Estimates, from a fitted model

# ML-estimated enthalpy of formation from the elements [eV/atom]
Ag4CuO3: -0.28
BiS₀.₉Se₀.₁Br: -0.57
yttrium zirconium oxide Y₂Zr₂O₇: -3.84
BaNaPO4: -2.99
In₂P₃O₉F₃: -2.50
sodium indium fluoride NaInF₄: -2.87
CdGaSiO₄F: -2.53
LaTe6Ag8 (F-43m): -0.40
AlSbO3: -2.45
sodium copper sulfide NaCuS: -0.81
zirconium chromium sulfide ZrCrS: -1.06
cesium potassium lanthanum chloride Cs₂KLaCl₆ (Fm3̄m): -2.47
intermetallic Zr₇Rh₁₀: -0.85
neodymium magnesium oxide Nd₂MgO₄: -3.53
intermetallic Pt₂₃Au₆: 0.05
intermetallic RuIn: -0.06
SnGeSe₃: -0.38
LuIn: -0.52
Zn(SeH)₂: -0.38
yttrium sulfide YS₆: -0.84
indium antimonide In₂Sb: -0.05
copper gold sulfide Cu₃AuS₂: -0.21
nickel nitride NiN₂: 0.24
Se₃Cu₁₃: -0.07
RbAsO3: -1.78
CdAsO₅Cs₃: -1.76
SmCoO₂.₂₈₂S₀.₇ (Pnma): -2.43
gallium tin oxide Ga₂SnO₄: -1.98
cerium titanium selenide CeTi₂Se₆: -1.41
ytterbium gold germanide Yb₃Au₄Ge₄ (Immm): -0.61
cesium aluminum hydride CsAlH₄: -0.31
intermetallic SmGd₆Co₁₂: -0.22